# Estimates from a network trained on simulations for materials that may not exist

Within ML-HSE06 + SOC, Si0.84375Ge0.15625/Ge on Si0.59Ge0.41(001) (remark: this method failed a lab check) is found to have a hole barrier from the first layer into the second of -0.76 eV.
the junction between InAlAs (In fraction 0.0625) and InAlAs (In fraction 0.4375) on a (001) InAs substrate was studied in ML-HSE06 + SOC (remark: this method failed a lab check), where its hole barrier from the first layer into the second equals -0.04 eV.
Within ML-HSE06 + SOC, CdS0.1875Se0.8125/ZnTe on AlP(001) (remark: this method failed a lab check) is found to have a hole barrier from the first layer into the second of -1.08 eV.
Within ML-HSE06 + SOC, the junction between InP and AlAs on a (110) Ge substrate (remark: this method failed a lab check) is found to have a hole barrier from the first layer into the second of 0.31 eV.
Within ML-HSE06 + SOC, the junction between InAlAs (In fraction 0.0625) and GaAsSb (Sb fraction 0.125) on a (110) GaAs substrate (remark: this method failed a lab check) is found to have a hole barrier from the first layer into the second of -0.73 eV.
the junction between GaAsSb (Sb fraction 0.5) and InP on a (001) InAs substrate was studied in ML-HSE06 + SOC (remark: this method failed a lab check), where its hole barrier from the first layer into the second equals 0.70 eV.
the junction between AlAsSb (Sb fraction 0.625) and In0.3125Al0.3125Ga0.375As on a (110) Ge substrate was studied in ML-HSE06 + SOC (remark: this method failed a lab check), where its hole barrier from the first layer into the second equals 0.44 eV.
Within ML-HSE06 + SOC, the junction between InAlAs (In fraction 0.0625) and Al0.9375Ga0.0625As0.875Sb0.125 on a (001) In0.125Al0.875As substrate (remark: this method failed a lab check) is found to have a hole barrier from the first layer into the second of -0.21 eV.
Within ML-HSE06 + SOC, In0.9375Ga0.0625As/Al0.625Ga0.375As0.625Sb0.375 on InP(001) (remark: this method failed a lab check) is found to have a hole barrier from the first layer into the second of 0.05 eV.
Within ML-HSE06 + SOC, the junction between InGaP (In fraction 0.5625) and InAlP (In fraction 0.875) on a (001) InAs substrate (remark: this method failed a lab check) is found to have a hole barrier from the first layer into the second of 0.20 eV.
Within ML-HSE06 + SOC, the junction between GaAsP (P fraction 0.3125) and InGaP (In fraction 0.6875) on a (001) Zn0.625Cd0.375Se substrate (remark: this method failed a lab check) is found to have a hole barrier from the first layer into the second of 0.43 eV.
the junction between HgZnS (Hg fraction 0.3125) and SiGe (Ge fraction 0.1875) on a (001) GaAs substrate was studied in ML-HSE06 + SOC (remark: this method failed a lab check), where its hole barrier from the first layer into the second equals -1.03 eV.
Within ML-HSE06 + SOC, the junction between CdSe and AlAsSb (Sb fraction 0.875) on a (001) GaSb substrate (remark: this method failed a lab check) is found to have a hole barrier from the first layer into the second of -1.10 eV.
the junction between GaAsP (P fraction 0.75) and Al0.5Ga0.5As0.0625P0.9375 on a (001) Al0.5Ga0.5P substrate was studied in ML-HSE06 + SOC (remark: this method failed a lab check), where its hole barrier from the first layer into the second equals 0.45 eV.
the junction between GaP and InGaAs (In fraction 0.875) on a (001) GaSb substrate was studied in ML-HSE06 + SOC (remark: this method failed a lab check), where its hole barrier from the first layer into the second equals 0.12 eV.
the junction between InGaAs (In fraction 0.4375) and ZnSSe (Se fraction 0.625) on a (001) GaSb substrate was studied in ML-HSE06 + SOC (remark: this method failed a lab check), where its hole barrier from the first layer into the second equals 0.73 eV.
the junction between AlGaAs (Al fraction 0.3125) and AlGaAs (Al fraction 0.4375) on a (001) GaAs substrate was studied in ML-HSE06 + SOC (remark: this method failed a lab check), where its hole barrier from the first layer into the second equals 0.08 eV.
Within ML-HSE06 + SOC, the junction between InGaAs (In fraction 0.1875) and In0.8125Al0.1875As0.6875Sb0.3125 on a (110) GaAs substrate (remark: this method failed a lab check) is found to have a hole barrier from the first layer into the second of -0.63 eV.
In0.6875Al0.3125As0.875P0.125/Hg0.25Zn0.75Te on GaSb(001) was studied in ML-HSE06 + SOC (remark: this method failed a lab check), where its hole barrier from the first layer into the second equals -0.19 eV.
Within ML-HSE06 + SOC, the junction between In0.25Ga0.75As0.1875Sb0.8125 and In0.125Al0.75Ga0.125Sb on a (001) Al0.0625Ga0.9375Sb substrate (remark: this method failed a lab check) is found to have a hole barrier from the first layer into the second of 0.23 eV.
the junction between InAsP (P fraction 0.4375) and Al0.4375Ga0.5625As0.0625Sb0.9375 on a (001) In0.875Al0.125As substrate was studied in ML-HSE06 + SOC (remark: this method failed a lab check), where its hole barrier from the first layer into the second equals -0.61 eV.
the junction between Al0.625Ga0.375As0.6875P0.3125 and In0.5Al0.5As0.375P0.625 on a (001) GaAs substrate was studied in ML-HSE06 + SOC (remark: this method failed a lab check), where its hole barrier from the first layer into the second equals 0.04 eV.
the junction between InAlSb (In fraction 0.25) and InAsP (P fraction 0.6875) on a (001) GaSb substrate was studied in ML-HSE06 + SOC (remark: this method failed a lab check), where its hole barrier from the first layer into the second equals 0.54 eV.
Within ML-HSE06 + SOC, the junction between In0.375Al0.375Ga0.25N and GaN on a (0001) ZnO substrate (remark: this method failed a lab check) is found to have a hole barrier from the first layer into the second of 0.08 eV.
Within ML-HSE06 + SOC, the junction between InAlP (In fraction 0.3125) and InAlAs (In fraction 0.3125) on a (110) Ge substrate (remark: this method failed a lab check) is found to have a hole barrier from the first layer into the second of -0.62 eV.
the junction between In0.0625Al0.8125Ga0.125As0.9375Sb0.0625 and GaAs on a (001) AlAs0.75P0.25 substrate was studied in ML-HSE06 + SOC (remark: this method failed a lab check), where its hole barrier from the first layer into the second equals -0.28 eV.
the junction between InAs0.5P0.3125Sb0.1875 and Al0.4375Ga0.5625As0.3125P0.6875 on a (001) InAs substrate was studied in ML-HSE06 + SOC (remark: this method failed a lab check), where its hole barrier from the first layer into the second equals 0.12 eV.
Within ML-HSE06 + SOC, the junction between InGaSb (In fraction 0.125) and MgSeTe (Te fraction 0.3125) on a (001) InP substrate (remark: this method failed a lab check) is found to have a hole barrier from the first layer into the second of 1.96 eV.
Within ML-HSE06 + SOC, the junction between In0.0625Al0.4375Ga0.5N and CdZnO (Cd fraction 0.25) on a (0001) ZnO substrate (remark: this method failed a lab check) is found to have a hole barrier from the first layer into the second of -0.35 eV.
the junction between InGaN (In fraction 0.1875) and InGaN (In fraction 0.25) on a (0001) In0.0625Ga0.9375N substrate was studied in ML-HSE06 + SOC (remark: this method failed a lab check), where its hole barrier from the first layer into the second equals -0.05 eV.
Within ML-HSE06 + SOC, In0.75Ga0.25As0.4375P0.5625/AlAs0.75Sb0.25 on Ge(110) (remark: this method failed a lab check) is found to have a hole barrier from the first layer into the second of 0.02 eV.
Within ML-HSE06 + SOC, the junction between GaSb and GaAsSb (Sb fraction 0.75) on a (001) InP substrate (remark: this method failed a lab check) is found to have a hole barrier from the first layer into the second of 0.21 eV.